Calculated results with some random noise added

Al on the Ge sublattice with the Al-on-Ge substitution as its nearest neighbour in rutile GeO2 was studied in approximate HSE06, where its binding energy (positive if they attract) (Al_Ge(-1) + Al_Ge(0) → Al_Ge–Al_Ge(-1)) equals 0.45 eV.
Within approximate HSE06, Zr on Si's site next to Zr on Si's site in low quartz (SiO2) is found to have a transition level below conduction band (+1/0) of 7.45 eV.
The La_Ca-La_Ca complex in CaF2 (Fm-3m) was studied in approximate HSE06 (remark: the host may rearrange around La_Ca–La_Ca(-1)), where its transition level for 0/-1 relative to the VBM equals 8.51 eV.
The 1NN complex of P substituting for C with the V_Si defect in 4H-SiC was studied in approximate HSE06 (remark: P_C–v_Si(-1) can rearrange into a lower defect; P_C–v_Si can rearrange into a lower defect), where its transition level above valence band (-1/-2) equals 2.36 eV.
Within approximate HSE06, the first-neighbour pair formed by a single H interstitial and P at a site normally held by Te in sphalerite ZnTe is found to have a binding energy (positive if they attract) (P_Te(-1) + H_i(-1) → P_Te–H_i(-2)) of -0.41 eV.
Within approximate HSE06, a nearest-neighbor pair of an extra, interstitial nickel atom and gallium in place of one silicon atom in diamond cubic Si is found to have a binding energy for all-neutral constituents of 0.48 eV.
An oxygen interstitial beside an oxygen atom at an interstitial site in sapphire (Al2O3) was studied in approximate HSE06, where its energy released by the reaction O_i(+1) + O_i(+1) → O_i–O_i(+2) equals 0.14 eV.
Within approximate r2SCAN, diffusing W interstitials, q = +4 in InGaZnO4 (ordered crystalline) (remark: In r2SCAN a form with the displaced host atom further from the guest, or the host further rearranged, lies up to 0.8 eV below the lowest compact form) is found to have a hopping barrier for long-range diffusion (along [0 1 0]) of 0.71 eV.
Within approximate HSE06, Sc(Ti) diffusing via V(Ti) with charge -5 in TiO2 (rutile) (remark: The guest and the vacancy have formal charges of one sign, so they may repel, and be kept together only by the definition) is found to have a migration barrier (in all three dimensions) of 1.75 eV.
A Sc atom occupying a Zr site beside Nb at a Zr site in baddeleyite (ZrO2) was studied in approximate HSE06, where its binding energy of the complex formed via Nb_Zr(-1) + Sc_Zr(-1) → Nb_Zr–Sc_Zr(-2) equals 0.14 eV.
Within approximate HSE06, interstitial Ga atoms in the +3 charge state in bixbyite Sc2O3 is found to have a hopping barrier for long-range diffusion (in all three dimensions) of 1.18 eV.
The nearest-neighbour configuration of the Al-on-Zr substitution and a single W atom replacing Hf in Hf0.5Zr0.5O2 in hafnia's polar orthorhombic form, with Hf and Zr in alternate (001) planes was studied in approximate HSE06, where its binding energy of the complex formed via Al_Zr(0) + W_Hf(+2) → Al_Zr–W_Hf(+2) equals -0.02 eV.
Within approximate r2SCAN, the Cr_Ta–V_Ta complex in Ta (bcc) is found to have a migration barrier (in all three dimensions) of 1.46 eV.
A nearest-neighbor pair of a P vacancy and C substituting for P in cubic InP (F-43m) was studied in approximate HSE06, where its transition level below conduction band (+2/0) equals 1.14 eV.
Vacancy-mediated Fe_In (V_In partner) with charge -3 in bixbyite In2O3 (unpaired electrons: 5) was studied in approximate r2SCAN, where its activation energy for migration (in all three dimensions) equals 2.04 eV.
Within approximate HSE06, S on the N sublattice paired with substitutional Y on the Al site at nearest-neighbour distance in wurtzite AlN is found to have a complex binding energy with E_F at the valence band's top of -0.27 eV.
The first-neighbour pair formed by N on the Se sublattice and the In_Zn substitutional defect in sphalerite ZnSe was studied in approximate HSE06, where its binding energy (positive if they attract) (In_Zn(+1) + N_Se(-1) → In_Zn–N_Se(0)) equals 0.66 eV.
An interstitial H atom and the H interstitial side by side in hexagonal La2O3 (P-3m1) was studied in approximate HSE06, where its thermodynamic 0/-2 level above the valence band equals 4.23 eV.
Interstitial hydrogen beside nitrogen substituting for oxygen in monoclinic HfO2 was studied in approximate HSE06, where its position of the 0/-2 level above the VBM equals 4.75 eV.
Within approximate HSE06, the Be_Ga-Ti_Ga pair in beta-Ga2O3 is found to have a E_C − ε(+1/0) of 3.53 eV.
Within approximate HSE06, the -1 state of interstitial Sb in β-Si3N4 is found to have a diffusion barrier (along [0 0 1]) of 0.37 eV.
Within approximate HSE06, Zn on Ga's site next to a vacancy of Ga in zinc-blende GaAs (F-43m) (remark: Zn_Ga–v_Ga(0) can rearrange into a lower defect; the host may rearrange around Zn_Ga–v_Ga(0); Zn_Ga–v_Ga can rearrange into a lower defect; v_Ga can rearrange into a lower defect) is found to have an energy lowering upon pairing, Zn_Ga(-1) + v_Ga(0) + h⁺ → Zn_Ga–v_Ga(0) of 1.05 eV.
Within approximate HSE06, C on the Ga site paired with interstitial F in wurtzite GaN (remark: C_Ga–F_i can rearrange into a lower defect; F_i can rearrange into a lower defect) is found to have a fixed-charge binding energy (q = 0) of 1.92 eV.
Zn atom at an interstitial site carrying total charge 0 in MoS2 (bulk 2H) was studied in approximate r2SCAN, where its migration barrier (within the (0 0 1) plane) equals 0.74 eV.